1. LaCuO2(01-12) (R-3m)/Ag3PS4(110) (Pmn21) heterointerface: ML-r2SCAN+rVV10 with HSE06 band edges band offset VBM(LaCuO2) − VBM(Ag3PS4) -0.22 eV
2. AlGaAs2(100) (P-4m2) [zincblende (110)]/HfSe2(0001) (P-3m1) heterointerface: ML-r2SCAN+rVV10 with HSE06 band edges band offset VBM(AlGaAs2) − VBM(HfSe2) 0.40 eV